Calculated results with some random noise added

With approximate HSE06, we obtain for the 1NN complex of a single Si atom replacing Hf with Lu substituting for Hf in monoclinic HfO2 a thermodynamic charge transition level (0/-1) from the valence band of 0.8 eV. Calculations on the F_N-V_Ga complex in wurtzite GaN with approximate HSE06 yield an energy of the +2/+1 transition below the conduction band bottom of 2.43 eV. With approximate HSE06, we obtain for the first-neighbour pair formed by Zr occupying one Si site and Mg at a site normally held by Si in alpha-quartz SiO2 (P3221) a binding energy (positive if they attract) (Mg_Si(-2) + Zr_Si(0) → Mg_Si–Zr_Si(-2)) of 0.17 eV. With approximate HSE06, we obtain for the Ti_Si-N_i pair in 4H-SiC (remark: Ti_Si–N_i can rearrange into a lower defect) a ε(0/-1) above the valence band maximum of 1.43 eV. Calculations on the Al_Ga-Mg_Zn complex in InGaZnO4 (P2/m) (an ordered alloy) with approximate HSE06 yield a Fermi-level-dependent binding energy at the conduction band's bottom of 0.33 eV. With approximate HSE06, we obtain for In on Si's site next to interstitial Cr in Si-I a binding energy (positive if they attract) (In_Si(0) + Cr_i(+1) → In_Si–Cr_i(+1)) of 1.19 eV. Calculations on a vacancy of Al next to a vacancy of O in alpha-Al2O3 with approximate HSE06 yield a (0/-1) level measured from the valence band maximum of 1.3 eV. With approximate HSE06, we obtain for a complex of Al occupying one Zr site and the N-on-O substitution at nearest-neighbour separation in Hf0.5Zr0.5O2 in hafnia's polar orthorhombic form, with Hf and Zr in alternate (001) planes (remark: the host may rearrange around Al_Zr–N_O(+4); the host may rearrange around Al_Zr(+1); the host may rearrange around N_O(+7); N_O(+7) may not be converged) a Fermi-level-dependent binding energy at the host's own trapped hole's level of 1.85 eV. With approximate HSE06, we obtain for Be on B's site next to C on As's site in cubic BAs (remark: Be_B–C_As(0) may not be converged) a charge-conserving binding energy for Be_B(-1) + C_As(-1) + 2 h⁺ → Be_B–C_As(0) of 0.46 eV. Calculations on N at a site normally held by O with N substituting for O as its nearest neighbour in tetragonal SnO with approximate HSE06 yield a neutral binding energy of -0.2 eV. Calculations on a vacancy on the N site beside a Mg atom occupying an Al site in wurtzite AlN with approximate HSE06 yield a transition level above valence band (+1/0) of 1.94 eV. With approximate HSE06, we obtain for interstitial Ga beside an In atom occupying a Ga site in beta-Ga2O3 a binding energy in the neutral charge state of 0.64 eV. Calculations on a single O vacancy in the first coordination shell of Ge occupying one Zr site in monoclinic ZrO2 (P21/c) with approximate HSE06 yield a +2/0 level, VBM-referenced of 3.07 eV. With approximate HSE06, we obtain for a complex of carbon substituting for sulfur and the sulfur vacancy in 2H-MoS2 (P63/mmc) a neutral-state association energy of 0.85 eV.